formula	space group	system	method	mean electron effective mass [m_e]
AgZr2TeO8	C2/m, No. 12	-	ML-r²SCAN	3.0
LiY6Al3S14	P4/nmm, No. 129	-	ML-r²SCAN+rVV10	0.58
BaSrMgSb2	Cmc2_1, No. 36	-	ML-r²SCAN+rVV10	0.34
NaBiTe2	R-3m, No. 166	-	ML-r²SCAN+rVV10	0.190
NaCu3O2	R-3m, No. 166	-	ML-r²SCAN+U	0.90
NaGaAs2O7	P21/c	-	ML-r²SCAN	0.42
Ga4TeSe3	P43212	-	ML-r²SCAN	0.43
SrTaSbO6	P-31c, No. 163	-	ML-r²SCAN	0.82
YCuTeS	R3m, No. 160	-	ML-r²SCAN+rVV10	0.72
Na6Pd3S6I2O20	P2_1/m, No. 11	-	ML-r²SCAN	7.6
Ba3Gd3AlSe4Cl10	Pnma, No. 62	-	ML-r²SCAN+rVV10	19.6
Zn2TiMoO6	R3, No. 146	-	ML-r²SCAN+U	3.1
CsLiN2H4S2O6	P-1	-	ML-r²SCAN+U	0.54
Ba(NH3)4(NO2)2	Pnma	-	ML-r²SCAN+U+rVV10	3.2
Ba2Al2O5	Pbca, No. 61	-	ML-r²SCAN	0.47
TlY3O6	Ia-3, No. 206	carriers: electrons	ML-HSE06 with spin-orbit coupling where it matters, over all directions	0.47
Li7CuF8	Fm-3m, No. 225	-	ML-r²SCAN	0.73
Pb2Cu(OH)4Cl2	Pm, No. 6	-	ML-r²SCAN+U	13.7
SnSbTeSeI	P2/c	-	ML-r²SCAN+rVV10	0.248
RbNiP3O9	Cm	-	ML-r²SCAN+U	27.0
CaNi3(CO3)4	R32, No. 155	-	ML-r²SCAN+U	8.3
Cs2RbLi6P3	P4_1, No. 76	-	ML-r²SCAN	0.38
Cs2NaMgBr5	Cmc2_1, No. 36	-	ML-r²SCAN+rVV10	0.38
K2TcF6	Fm-3m	-	ML-r²SCAN+rVV10	14.3